Machine-learning estimates for possibly hypothetical materials (not simulated directly)

formula; space group; case; functional; remark; result
P4/mmm TiAlN2(001) [rock salt (100)] on P42/mnm ZnSb2O6(100); -; -; ML-r²SCAN+rVV10 with HSE06 band edges; this method failed a lab check; Schottky barrier Φ_n -0.49 eV
Ni5SbTe2; I4/mmm; -; ML-r2SCAN meta-GGA; -; E_f -0.18 eV atom⁻¹
Ho2MgSn2; P4/mbm; (210) surface plane; ML-r2SCAN meta-GGA; -; energy of adsorption of OH (r²SCAN meta-GGA) -2.41 eV
VSe2/monolayer SnSe2; -; -; ML-r²SCAN+rVV10 with HSE06 band edges; this method failed a lab check; Schottky barrier Φ_n 0.26 eV
Cu5Bi3Sb2Te10; P2/c; -; ML-r²SCANh; -; optical permittivity ε_opt 23.7
Rb16La9Ce4Sc3S32; R-3m; N_S, in the growth that favours it most; ML-r²SCAN with HSE06 band edges; further charges may be stable; defect formation energy at mid-gap 1.89 eV
Ag2GeS3(100) covered by Sc2O2S(0001); -; -; ML-r²SCAN+rVV10; this method failed a lab check; work of separation (WoS) 0.34 J/m2
amorphous Ge10Sb10Te67Se13; -; -; ML-r²SCAN+D3; a learned potential made the glass; estimated band gap excluding tail states 0.98 eV